Estimates from a network trained on simulations for real and hypothetical materials.

In0.375Ga0.625As/In0.125Ga0.875As on GaAs(001) by ML-HSE06 + SOC (remark: this method failed a lab check) => electron barrier from the first layer into the second 0.2 eV